Estimated by a model fitted to DFT

C54-structured TiSi2(010) covered by Sr(001) by surrogate r²SCAN+rVV10 (remark: this method has passed no lab check, and failed one on pairs that react) -> ideal work of separation 1.83 J/m2
I4/mmm TiAl3(001) on Fm-3m LaP(100) by surrogate r²SCAN+rVV10 (remark: this method failed a lab check: work of separation) -> ideal work of separation 1.68 J/m2
R-3m Sb2Te2Se(0001) on R-3m KYS2(0001) by surrogate r²SCAN+rVV10 -> ideal work of separation 0.24 J/m2
hexagonal Hf2S(10-12)/tetragonal NbTe4(100) interface by surrogate r²SCAN+rVV10 -> ideal work of separation 2.43 J/m2
hexagonal Zr5Al3C(10-10)/cubic Ba2MgWO6(100) interface by surrogate r²SCAN+rVV10 (remark: this method failed a lab check: work of separation) -> ideal work of separation 2.38 J/m2
hexagonal Ru(0001)/cubic RbI(110) interface by surrogate r²SCAN+rVV10 (remark: this method failed a lab check: work of separation) -> ideal work of separation 0.62 J/m2
tetragonal Nb4O5(100)/cubic CoAl(110) interface by surrogate r²SCAN+rVV10 -> ideal work of separation 3.4 J/m2
half-Heusler LiZnP(110)/PbFCl-type NdSF(001) interface by surrogate r²SCAN+rVV10 -> ideal work of separation 0.85 J/m2